Task: estimate the ML-r2SCAN with HSE06's shift result for melt-quenched amorphous (HfO2)0.626(ZrO2)0.257(In2O3)0.117 (remark: a learned potential made the glass; this method failed a lab check).
Answer: estimated Eg (Tauc) 4.75 eV